Estimates for ideal, clean interfaces

Al3Sc(111)/HfSi2(101) (C49 type) interface
functional: ML-predicted r2SCAN+rVV10
remark: this method has passed no lab check, and failed one on pairs that react
separation work: 2.29 J/m^2

hexagonal ScB2(10-11)/matlockite-type BaHBr(001) interface
functional: ML-predicted r2SCAN+rVV10
remark: this method failed a lab check: work of separation
ideal work of separation (W_sep): 0.77 J/m^2

rhombohedral Sb(0001)/tetragonal TiSb2(110) interface
functional: ML-predicted r2SCAN+rVV10
ideal work of separation (W_sep): 0.83 J/m^2

Fd-3m ZrW2(110) on P-421m BaTe3(001)
functional: ML-predicted r2SCAN+rVV10
remark: this method failed a lab check: work of separation
ideal work of separation (W_sep): 2.66 J/m^2

half-Heusler HoNiSb(110)/cubic BP(100) interface
functional: ML-predicted r2SCAN+rVV10
ideal work of separation (W_sep): 2.4 J/m^2

pyrochlore Gd2Sn2O7(110)/orthorhombic inverse perovskite Sr3SiO(100) interface
functional: ML-predicted r2SCAN+rVV10
ideal work of separation (W_sep): 1.29 J/m^2

orthorhombic YSi(111)/cubic BaO(100) interface
functional: ML-predicted r2SCAN+rVV10
remark: this method failed a lab check: work of separation
ideal work of separation (W_sep): 0.85 J/m^2

full-Heusler Co2FeAl(111)/cubic ZnSe(111)B interface
functional: ML-predicted r2SCAN+rVV10
remark: this method failed a lab check: work of separation
ideal work of separation (W_sep): 1.98 J/m^2

tetragonal Fe2B(211)/cubic C(100) interface
functional: ML-predicted r2SCAN+rVV10
remark: this method failed a lab check: work of separation
ideal work of separation (W_sep): 4.76 J/m^2

anti-ThCr2Si2-type Gd2BiO2(001)/tetragonal Pb2ZrTiO6(100) [perovskite (110)] interface
functional: ML-predicted r2SCAN+rVV10
remark: this method failed a lab check: work of separation
ideal work of separation (W_sep): 2.16 J/m^2

monoclinic Pt3Si(11-1)/SiO2(101) (I-42d) interface
functional: ML-predicted r2SCAN+rVV10
remark: this method failed a lab check: work of separation
ideal work of separation (W_sep): 2.29 J/m^2

rhombohedral Ni3Se2(10-11)/cubic BaSnO3(100) interface
functional: ML-predicted r2SCAN+rVV10
remark: this method failed a lab check: work of separation
ideal work of separation (W_sep): 1.11 J/m^2

W5Si3-type V5Si3(100)/cubic RuSi(100) interface
functional: ML-predicted r2SCAN+rVV10
remark: this method failed a lab check: work of separation
ideal work of separation (W_sep): 5.12 J/m^2

WC-type ZrTe(10-10)/orthorhombic GeSe(001) interface
functional: ML-predicted r2SCAN+rVV10
remark: this method failed a lab check: work of separation
ideal work of separation (W_sep): 0.39 J/m^2

monoclinic HfTe3(001)/wurtzite-stannite Cu2MgSiS4(010) interface
functional: ML-predicted r2SCAN+rVV10
remark: this method failed a lab check: work of separation
ideal work of separation (W_sep): 0.32 J/m^2

orthorhombic Ir2Si(100)/tetragonal In2S3(001) interface
functional: ML-predicted r2SCAN+rVV10
remark: this method failed a lab check: work of separation
ideal work of separation (W_sep): 1.9 J/m^2